Surrogate-model predictions for materials that may not exist (not first-principles results):

[ML-r2SCAN] CdS(000-1) contacted by V3Si: interface energy per unit area = 0.18 J/m2
[ML-r2SCAN] YAu on c-BN(110): interface energy per unit area = 2.66 J/m2
[ML-r2SCAN] PtSn4 on ZnSe(001): interface energy per unit area = 0.63 J/m2
[ML-r2SCAN] InGaAs2(001) contacted by TiGa3: interface energy per unit area = 0.92 J/m2